According to ML-DFT (r2SCAN), a (010) slab of Ca2PtIn2 intermetallic in C2/m, No. 12 has an electron work function of 3.45 eV.
According to ML-DFT (r2SCAN), V12Pt3Al intermetallic in Pmmm, No. 47 has an elastic shear modulus of 103 GPa.
According to ML-r2SCAN+rVV10, Sr2Y4Sb3N2 in I4/mmm has a Drude plasma energy ħΩ_p of 1.94 eV.
According to ML-hybrid DFT (HSE06), MgZnIn2GeTe3 in Pc has a predicted bandgap of 1.32 eV.
According to ML-DFT (r2SCAN), Be2(BO3)I in R-3c has a hole effective mass of 1.67 m_0.
According to ML-r2SCAN+rVV10 with HSE06 band edges, FeAl3Si2(001) (Pbcn) on top of SmSF(001) (P4/nmm) (remark: this method failed a lab check; 4f levels left out) has an n-SBH of -0.26 eV.
According to ML-r2SCAN with hybrid band edges, a film of a-Si0.9Y0.1N1.3 on SiGe3 (remark: a learned potential made the glass; this method failed a lab check) has an electron barrier height of 2.01 eV.
At the ML-r2SCAN+rVV10 level, a (201) slab of platinum silicide (PtSi) in Pnma, No. 62 shows an electron work function of 5.10 eV.